* VP in contact with InGaP2 (110): ML-r²SCAN interface energy per unit area 1.44 J m-2
* Zn in contact with ZnO (10-10): ML-r²SCAN interface energy per unit area 0.80 J m-2
* YGa on diamond(111): ML-r²SCAN interface energy per unit area 2.83 J m-2
* Au on Cd2SeTe(001): ML-r²SCAN interface energy per unit area 0.61 J m-2
* Hf5Sn3 on GaP(110): ML-r²SCAN interface energy per unit area -0.06 J m-2
* IrO2 in contact with Ga2AsP (110): ML-r²SCAN interface energy per unit area -2.35 J m-2
* Ni3B in contact with AlGaN2 (000-1): ML-r²SCAN interface energy per unit area 2.22 J m-2
* FeGe in contact with ZnO (0001): ML-r²SCAN interface energy per unit area 1.58 J m-2
* YIn3 in contact with BAs (001): ML-r²SCAN interface energy per unit area 0.24 J m-2
* Cu3Se2 in contact with CdTe (001): ML-r²SCAN interface energy per unit area 0.24 J m-2
* TaPd2 in contact with InP (001): ML-r²SCAN interface energy per unit area 0.37 J m-2
* NbN on GaSb(001): ML-r²SCAN interface energy per unit area 0.52 J m-2
* CoZn13 in contact with 6H-SiC (0001): ML-r²SCAN interface energy per unit area 1.68 J m-2
* Zr2Rh on CdSe(0001): ML-r²SCAN interface energy per unit area -0.60 J m-2
* AuCu in contact with ZnO (10-10): ML-r²SCAN interface energy per unit area 1.20 J m-2
* Y5Si3 in contact with GaN (000-1): ML-r²SCAN interface energy per unit area 0.26 J m-2
* Ti3AlC2 in contact with diamond (001): ML-r²SCAN interface energy per unit area 0.84 J m-2
* Fe2B on β-Ga2O3(100): ML-r²SCAN interface energy per unit area 2.89 J m-2
* Nb3Rh in contact with AlGaN2 (000-1): ML-r²SCAN interface energy per unit area 0.68 J m-2
* Cr on AlP(001): ML-r²SCAN interface energy per unit area 1.51 J m-2
* Ta3Sn on InAlAs2(001): ML-r²SCAN interface energy per unit area 0.70 J m-2
* TaNi2Ga in contact with GaN (10-10): ML-r²SCAN interface energy per unit area 1.41 J m-2
* Pt3Sn on β-Ga2O3(-201): ML-r²SCAN interface energy per unit area 1.33 J m-2
* HfGe2 in contact with GaN (10-10): ML-r²SCAN interface energy per unit area 0.45 J m-2